Formula	Symmetry	Case	Method	Remark	Result
barium silicide (Ba₃Si₄)	P4₂/mnm	-	ML-DFT (r2SCAN)	without LO-TO splitting	highest Γ-point phonon frequency 433 cm⁻¹
SrZnOTe	P2₁2₁2₁	-	ML-r²SCAN+U	-	effective mass of electrons 0.241 m_0
CsEuAsS₄	C2/c	calculated at 300 K	ML-DFT (r2SCAN)	-	isotopically pure κ_ph 0.55 W/(m·K)
orthorhombic thulium cobaltite	-	calculated at 300 K	ML-r²SCAN+U	-	isotopically pure κ_ph 10.5 W/(m·K)
amorphous SiO2/HfO2 with an oxide layer of 50% Cs and 50% V	-	-	ML-DFT (r2SCAN)	a learned potential made the glass; this method failed a lab check; the HfO2 is largely crystalline	V_t shift -1.273 V
hafnium	P6₃/mmc	dilute Ag dopant	ML-DFT (r2SCAN)	-	ΔH_sol (elemental solute reference) 0.45 eV
Y-Ru-Sn compound YRu₃Sn₂	P6/mmm	(20-21) facet	ML-DFT (PBEsol)	-	work function Φ 4.30 eV
crystalline Mo₃Ti on top of a-SiO₂	-	-	ML-DFT (r2SCAN)	a learned potential made the glass	unrelaxed work of separation 2.15 J/m²
Pt-Sn compound PtSn₃	Pm-3m	-	ML-PBEsol with spin–orbit coupling	-	electron-phonon resistivity at 300 K 22.6 uOhm cm
strontium lithium lanthanum oxide (Sr₂Li₁₄LaO₇)	P-6	-	ML-DFT (r2SCAN)	-	predicted VBM–CBM gap 0.00 eV
copper bismuth phosphide (Cu₄BiP₁₀)	R3m	-	ML-DFT (r2SCAN)	-	E_form -0.12 eV atom⁻¹
barium titanium oxide (Ba₃TiO₆)	C2/m	-	ML-hybrid DFT (HSE06)	-	m_h* 2.22 m_0